The following values are all machine-learning estimates of the named functional's results, rather than calculations or measurements. Some random noise has been added.

Entry for the complex formed when interstitial Ta joins the Sb3V complex in germanium (remark: all defects neutral): ML-estimated HSE06 stepwise interstitial binding energy = 1.8 eV.
With ML-estimated r2SCAN, the segregation energy (best interface site versus semiconductor bulk, negative values favour pile-up) for Se substituting for Ge at the plane of contact between amorphous La2O3 and Ge(001) (remark: an idealized interface; a learned potential made the glass) is about -1.5 eV.
In ML-estimated r2SCAN, the bulk-to-interface transfer energy (dopant energy at the best interface site minus that in the semiconductor) associated with one Be atom in place of a host Si atom located at the Si(110)/Ru boundary (remark: an idealized interface) is -2.88 eV.
Method: ML-estimated r2SCAN; property: segregation energy (energy change on moving the dopant from inside the semiconductor to its most stable interface site); structure: the PdH/Ge(110) heterointerface hosting B at a site normally held by Ge (remark: an idealized interface); value: -0.22 eV.
Evaluating the binding energy for substitutional S on the Si site adjacent to an extra Cr atom between lattice sites in SiGe (F-43m) (remark: all defects neutral) with ML-estimated HSE06 gives 1.1 eV.
The predicted relaxed work of separation (cost per unit area of detaching the film, with the impurity on the more favourable face) for an overlayer of Ru(0001) on rock salt-type ZrC(110) with an amount of P equivalent to 0.50 ML at the buried interface (remark: not checked against measurements), using ML-estimated r2SCAN, is 2.7 J/m2.
ML-estimated HSE06 predicts the binding energy (cost of moving the two defects far apart, all species neutral) for the first-neighbour pair formed by substitutional Ge on the In site and Cr occupying one In site in InGaAs2 (P-4m2) to be about 0.54 eV.
In the case of C at a site normally held by Ge at the junction of Y5Si3 and Ge(001) (remark: an idealized interface), the interfacial dopant segregation energy from ML-estimated r2SCAN is -1.0 eV.
The predicted binding energy (neutral pair relative to its separate neutral parts, positive if bound) for a defect pair in Ge (Fd-3m) with interstitial N next to substitutional N on the Ge site, using ML-estimated HSE06, is 2.1 eV.
